Estimated by a model fitted to DFT

## kagome CoSn(10-10) grown on cubic neodymium hexaboride (111)
estimated r2SCAN+rVV10 results
W<sub>sep</sub>: 2.08 J/m²